Machine-learning estimates, not calculations

rhombohedral LaAlO3, complex of the Zn-on-Al substitution and one Sr atom in place of a host La atom at nearest-neighbour separation by ML-estimated HSE06 (remark: shallow levels aren't counted) => 0/-1 level relative to the VBM 0.66 eV
bulk 2H-WSe2, Ba on W's site next to Cd on W's site by surrogate HSE06 (remark: shallow levels aren't counted) => transition level above valence band (-2/-3) 1.36 eV